{"compound": "C21H48N3LiZn", "space_group": "P1", "method": "ML-r2SCAN+rVV10", "heat of formation [eV per atom]": -0.15}
{"compound": "RbKS", "space_group": "P4/nmm, no. 129", "method": "ML-r2SCAN+rVV10", "estimated band gap E_g [eV]": 2.75}
{"compound": "non-crystalline Ga3Sb9S88 (at.%)", "method": "an ML model of a learned potential", "ρ_mass [g/cm³]": 2.51}
{"compound": "SrAl2(CO3)2F2", "space_group": "Cmcm", "method": "ML-r2SCAN meta-GGA", "remark": "without LO-TO splitting", "highest optical phonon frequency at Γ [1/cm]": 1615}
{"compound": "Ga2AsP(001)–Ni4B3 interface", "method": "ML-r2SCAN with HSE06 band edges", "remark": "this method failed a lab check", "n-type Schottky barrier [eV]": 1.05}
{"compound": "Co13Cu5O24", "space_group": "Cm, no. 8", "method": "ML-HSE06 hybrid DFT", "clamped-ion dielectric permittivity ε(∞)": 6.24}
{"compound": "Rb3Sb2Br9", "space_group": "P21/c, no. 14", "method": "ML-HSE06 hybrid DFT", "clamped-ion dielectric permittivity ε(∞)": 3.94}
{"compound": "Nb2TePd12S", "space_group": "P4/mmm, no. 123", "method": "ML-r2SCAN meta-GGA", "ω_p [eV]": 2.83}
{"compound": "Sn8Ti15ZrO48", "space_group": "C2, no. 5", "method": "ML-r2SCAN+rVV10", "electron effective mass [m0]": 1.98}
{"compound": "Cr2AgF7", "space_group": "Pnma, no. 62", "method": "ML-r2SCAN meta-GGA", "remark": "without LO-TO splitting", "highest optical phonon frequency at Γ [1/cm]": 642}
{"compound": "non-crystalline Si0.84Sr0.16O1.02N0.55", "method": "an ML model of a learned potential", "ρ_mass [g/cm³]": 2.94}
{"compound": "LuSc3Be4Ge4", "space_group": "Fmm2", "method": "ML-r2SCAN meta-GGA", "resistivity ρ at 300 K [μΩ-cm]": 21.0}
{"compound": "BaZn(SeO4)2", "space_group": "R-3", "method": "ML-r2SCAN meta-GGA", "bulk modulus [GPa]": 54}
{"compound": "SrYb2O4", "space_group": "Pnma", "method": "ML-r2SCAN+U", "bulk modulus [GPa]": 131}
{"compound": "Lu2SrSe4", "space_group": "Pnma, no. 62", "method": "ML-r2SCAN+rVV10, quasi-harmonic to first order", "r2SCAN-calculated average linear thermal expansivity at T = 300 K [10⁻⁶/K]": 11.6}
{"compound": "Ir2Ni6Ga5ZnV2", "space_group": "P1, no. 1", "method": "ML-r2SCAN meta-GGA", "ω_p [eV]": 2.09}
{"compound": "rock-salt LaBi(100)/orthorhombic Cu2CdGeS4(110) interface", "method": "ML-r2SCAN+rVV10", "remark": "this method failed a lab check", "work of separation (WoS) [J/m²]": 0.64}
{"compound": "Zn3TiTe2O9", "space_group": "R-3m, no. 166", "method": "ML-PBE0", "remark": "without LO-TO splitting", "highest optical phonon frequency at Γ [1/cm]": 816}
{"compound": "Cu2K4Te2S(2 -1 0) surface", "space_group": "P1, no. 1", "method": "ML-r2SCAN meta-GGA", "VBM depth below vacuum [eV]": 3.38}
{"compound": "ZrCaP(1 0 1) surface", "space_group": "I4/mmm, no. 139", "method": "ML-r2SCAN+rVV10", "work function [eV]": 3.07}
{"compound": "ZrAgP3", "space_group": "Fm-3m", "method": "ML-r2SCAN, quasi-harmonic to first order", "r2SCAN-calculated average linear thermal expansivity at T = 300 K [10⁻⁶/K]": 11.3}
{"compound": "full-Heusler Co2CrGa", "method": "ML-r2SCAN meta-GGA", "ω_p [eV]": 3.02}
{"compound": "KBaInB2O6", "space_group": "R3m, no. 160", "method": "ML-HSE06 hybrid DFT", "estimated band gap E_g [eV]": 4.61}
{"compound": "amorphous Sr36Si34Ti30 oxide", "method": "ML-r2SCAN meta-GGA", "remark": "a learned potential made the glass", "estimated band gap including tail states [eV]": 3.45}